{"compound": "Pmn21 Cu2ZnSiS4(010) on P42/mnm SnO2(110), fit 2", "method": "ML-r2SCAN+rVV10 with HSE06 band edges", "valence offset (film less substrate) [eV]": 2.58}
{"compound": "MgO(100) deposited on AlInN2(100) [wurtzite (11-20)]", "method": "ML-r2SCAN+rVV10 with HSE06 band edges", "valence offset (film less substrate) [eV]": -1.91}
{"compound": "AlN(11-20) deposited on LiCl(100)", "method": "ML-r2SCAN+rVV10 with HSE06 band edges", "valence offset (film less substrate) [eV]": 1.61}
{"compound": "CoF2(100) deposited on InGaSb2(100) [zincblende (110)]", "method": "ML-r2SCAN+rVV10 with HSE06 band edges", "valence offset (film less substrate) [eV]": -2.82}
{"compound": "GeSe(001) deposited on SrZrN2(10-14)", "method": "ML-r2SCAN+rVV10 with HSE06 band edges", "valence offset (film less substrate) [eV]": 0.48}
{"compound": "Pnma MoO3(100) on Fm-3m Mg2Si(110)", "method": "ML-r2SCAN+rVV10 with HSE06 band edges", "valence offset (film less substrate) [eV]": -2.77}
{"compound": "SrBiO3(011) deposited on BaS(100)", "method": "ML-r2SCAN+rVV10 with HSE06 band edges", "valence offset (film less substrate) [eV]": 0.23}
{"compound": "P-4m2 AlInAs2(001) [zincblende (100)] on I4/mmm Sr3Ti2O7(001)", "method": "ML-r2SCAN+rVV10 with HSE06 band edges", "valence offset (film less substrate) [eV]": 2.43}
{"compound": "SiSe2(010) deposited on Sb2Se3(100)", "method": "ML-r2SCAN+rVV10 with HSE06 band edges", "valence offset (film less substrate) [eV]": -0.86}
{"compound": "MgB4(100) deposited on AgScSe2(10-10)", "method": "ML-r2SCAN+rVV10 with HSE06 band edges", "valence offset (film less substrate) [eV]": 1.26}
{"compound": "NaErS2(10-14) deposited on Ba2HfS4(001)", "method": "ML-r2SCAN+rVV10 with HSE06 band edges", "remark": "4f levels left out", "valence offset (film less substrate) [eV]": -0.17}
{"compound": "orthorhombic CaSnO3(010) deposited on AuBr(001)", "method": "ML-r2SCAN+rVV10 with HSE06 band edges", "valence offset (film less substrate) [eV]": -0.92}